Surrogate-model predictions

With ML-HSE06, we obtain for P on Si's site next to Y on Si's site in HfSiO4 (I41/amd) (remark: shallow levels aren't counted) a (4-/2-) transition level above the valence band of 6.73 eV.
With estimated HSE06, we obtain for the (Cr_i–C_i) defect complex in alpha-quartz SiO2 an association energy for (C_i–Cr_i)⁰ from C_i⁰ + Cr_i⁰ (positive means attraction) of 3.16 eV.
Calculations on the (Si_i–Fe_i) defect complex in c-Si with ML-HSE06 yield an association energy for Fermi energy at the valence band edge (positive means attraction) of 0.1 eV.
With surrogate HSE06, we obtain for the (Ta_In–Si_Ga) defect complex in monoclinic ZnGaInO4 (P2/m) (ordered mixed crystal) an association energy for (Si_Ga–Ta_In)³⁺ from Si_Ga⁺ + Ta_In²⁺ (positive means attraction) of -0.41 eV.
With ML-predicted HSE06, we obtain for the (N_i–Sc_Hf) defect complex in monoclinic HfO2 (P2_1/c) an association energy for Fermi energy at the conduction band edge (positive means attraction) of -0.44 eV.
With ML-estimated HSE06, we obtain for the (Na_Zn–C_Zn) defect complex in zinc-blende ZnS (F-43m) an association energy for Fermi energy at the valence band edge (positive means attraction) of 1.26 eV.
Calculations on the (Zr_In–Na_In) defect complex in bixbyite In2O3 with ML-estimated HSE06 yield an association energy for (Na_In–Zr_In)⁻ from Na_In²⁻ + Zr_In⁺ (positive means attraction) of 1.02 eV.
With ML-estimated HSE06, we obtain for the (Sr_Ga–As_Ga) defect complex in ZB GaAs an association energy for (As_Ga–Sr_Ga)⁻ from As_Ga⁰ + Sr_Ga⁻ (positive means attraction) of 0.28 eV.
With ML-estimated HSE06, we obtain for the (Na_i–Hf_Zr) defect complex in monoclinic ZrO2 an association energy for (Hf_Zr–Na_i)⁻ from Hf_Zr⁰ + Na_i⁻ (positive means attraction) of 0.08 eV.
Calculations on Va_W-mediated O_W diffusion in bcc W with estimated r2SCAN yield a migration barrier of 1.79 eV.
Calculations on a complex of a vanadium interstitial and boron-site zirconium in c-BN with estimated HSE06 yield an association energy for (Zr_B–vanadium_i)³⁺ from Zr_B⁺ + vanadium_i²⁺ (positive means attraction) of -0.65 eV.
Calculations on N on O's site next to Na on Ge's site in rutile GeO2 (P42/mnm) with ML-predicted HSE06 yield an association energy for Fermi energy at the conduction band edge (positive means attraction) of -1.6 eV.
With surrogate HSE06, we obtain for Cd on Al's site next to interstitial K in wurtzite AlN (P63mc) (remark: shallow levels aren't counted) a (0/+) donor level above the valence band of 0.45 eV.
Calculations on the (Na_i–Ta_Hf) defect complex in monoclinic ZrHfO4 (Pc) (ordered mixed crystal) with estimated HSE06 yield an association energy for (Ta_Hf–Na_i)⁰ from Ta_Hf⁻ + Na_i⁺ (positive means attraction) of 0.47 eV.
Calculations on Cl on Si's site next to interstitial Cu in 4H-SiC (P63mc) with ML-HSE06 yield an association energy for (Cl_Si–Cu_i)²⁻ from Cl_Si⁻ + Cu_i⁻ (positive means attraction) of 1.79 eV.
Calculations on the (Be_i–Be_Al) defect complex in α-Al2O3 (R-3c) with ML-HSE06 yield an association energy for (Be_Al–Be_i)⁻ from Be_Al⁻ + Be_i⁰ (positive means attraction) of 0.59 eV.
With ML-HSE06, we obtain for the (Zn_Ge–Mn_Ge) defect complex in alpha-Ge an association energy for Fermi energy at the valence band edge (positive means attraction) of 0.94 eV.
With estimated HSE06, we obtain for the (Re_Zn–Cu_Zn) defect complex in zincite (ZnO) an association energy for neutral defects (positive means attraction) of 0.63 eV.
Calculations on interstitial selenium diffusion in ordered zinc-blende SiGe (q=0) with estimated r2SCAN yield a migration barrier of 1.44 eV.
Calculations on the (O_i–I_O) defect complex in hexagonal La2O3 with ML-HSE06 (remark: shallow levels aren't counted) yield a (5+/7+) transition level above the valence band of 0.14 eV.
Calculations on the (Na_Ga–Li_Ga) defect complex in beta-Ga2O3 with ML-estimated HSE06 yield an association energy for (Li_Ga–Na_Ga)⁴⁻ from Li_Ga²⁻ + Na_Ga²⁻ (positive means attraction) of -1.52 eV.
With estimated r2SCAN, we obtain for Ta migration by the vacancy mechanism in ZnTe (F-43m) (zinc-blende, on Zn's site, paired with a vacancy of Zn, charge -2) a migration barrier of 1.53 eV.
With surrogate HSE06, we obtain for the (Zn_La–As_La) defect complex in rhombohedral AlLaO3 (R-3c) an association energy for (As_La–Zn_La)⁵⁻ from As_La⁴⁻ + Zn_La⁻ (positive means attraction) of 0.02 eV.
With surrogate HSE06, we obtain for the (La_Al–Be_Al) defect complex in zinc-blende AlAs (F-43m) an association energy for Fermi energy at the conduction band edge (positive means attraction) of 0.22 eV.